# Machine-learning estimates for known or invented materials (not simulated directly)

- (112̄)-oriented NaUP₃O₁₁ surface [P2₁/c]: ML-r2SCAN γ_surf 0.57 J/m^2
- Ca₄Te₂SeS [P2/m]: ML-r²SCAN+rVV10 effective mass of holes 0.62 m0
- amorphous tin-silicon-selenium (7 at.% Sn, 14 at.% Si and 79 at.% Se): ML-r²SCAN+rVV10 (remark: a learned potential made the glass) elastic modulus 13.1 GPa
- BaCuScTe₂Se [Cmcm], tungsten substituting for scandium: ML-HSE06 (remark: further charges may be stable) (0/−1) acceptor level above the valence band 1.00 eV
- BAs (110) covered by LaS (100): ML-r²SCAN+rVV10 (remark: this method failed a lab check) work of separation W_sep 1.33 J/m^2
- Al₇GaCoPd₃Au₆ [C2], neutral missing gold atom, Au-rich: ML-r2SCAN formation enthalpy 0.75 eV
- KAgSnF₆ [P3̄1c]: ML-HSE06 estimated VBM–CBM gap 4.33 eV
- W in Pd at 750 K: ML-r2SCAN free energy change per solute atom on segregation from the bulk to grain boundaries -0.15 eV
- dicalcium stannide [Pnma], native tin interstitial: ML-HSE06 (remark: further charges may be stable) (+1/0) donor level above the valence band 0.10 eV
- Ba4AuAsS3 [P63/mmc]: ML-r2SCAN formation energy from the elements -1.92 eV/atom
- Al2W3N6 [P63/mcm]: ML-HSE06 formation energy from the elements -0.87 eV/atom
- Ca₃GeS [Pm3̄m], Caᵢ migration, ion charge: 2, path: the easiest: ML-r²SCAN on a learned potential's paths migration energy ΔEm 0.18 eV
- ML HfS₂ contacted by Ru (0001): ML-r²SCAN+rVV10 with HSE06 band edges (remark: this method failed a lab check) Schottky barrier height for electrons 0.41 eV
- MgCdGe₂As₄ [I4̄], iron interstitial: an ML model of the study of a defect (r²SCAN+rVV10, against HSE06's band edges) (remark: further charges may be stable) E_f(defect) at EF = (EV + EC)/2 for the most favorable chemical potentials 2.26 eV
- TiTaRu2Al2 [Cmc21]: ML-r2SCAN G 94 GPa
- Mg₄Ga₂Ag₂Te₇Se [I4̄2m], gallium on the magnesium site: ML-r²SCAN+rVV10 with HSE06 band edges (remark: further charges may be stable) (+1/0) donor level above the valence band 1.70 eV
- Cs₃RbK₂I₆ [C2/m]: ML-r²SCAN+rVV10 effective mass of holes 3.02 m0
- Ni2Rh2AsGa [P4mm]: ML-r2SCAN G 70 GPa
- K(110) on SnO2(110) (rutile structure): ML-r²SCAN+rVV10 with HSE06 band edges Schottky barrier height for electrons -0.73 eV
- Zr₅Pb₂B₈ [P6̄m2]: ML-r2SCAN G 93 GPa
- Ba₂Pd₂Au [Immm]: ML-r2SCAN G 18.0 GPa
- Co(0001) on Nb-ended Nb2AlC(0001) (211 MAX structure): ML-r²SCAN+rVV10 (remark: this method failed a lab check) work of separation W_sep 5.12 J/m^2
- InGaO₃ (0001) covered by Al (111): ML-r²SCAN+rVV10 (remark: this method failed a lab check) work of separation W_sep 1.80 J/m^2
- Ca₉Sn₆As₂₀S₄₅ [Pnnm]: ML-r2SCAN formation energy from the elements -0.70 eV/atom
- Mn₂NbSbRh₂O₁₂ [P4₂nm]: ML-HSE06 estimated VBM–CBM gap 1.51 eV
- AgGa3As2Te2 [P-4m2], Ag migration by the vacancy mechanism, charge: 1, path: the easiest: ML-r²SCAN+rVV10 on a learned potential's paths migration energy ΔEm 0.54 eV
- (110)-oriented Ti₂Ta₅Mn surface [Pn3̄m]: ML-RPBE S adsorption energy (RPBE) -3.27 eV
- Zn2(AsO4)(OH) [Pnnm]: ML-r²SCANh high-frequency dielectric constant ε∞ 3.02
- Ca₃Hf₂Ga₄Fe₂Si₄O₂₄ [P1̄]: ML-r2SCAN high-frequency dielectric constant ε∞ 3.58
- Ba₂GeAs₂ [P2₁/c]: ML-r²SCAN+rVV10 conduction-band effective mass 0.62 m0
- GaSe (0001) (P6₃/mmc)/Zn₂PN₃ (100) junction: ML-r²SCAN+rVV10 with HSE06 band edges valence band offset ΔEv (positive if lower in Zn₂PN₃) 0.17 eV
- La₃Sn₂O₇Cl₃ [P2₁]: ML-HSE06 high-frequency dielectric constant ε∞ 3.84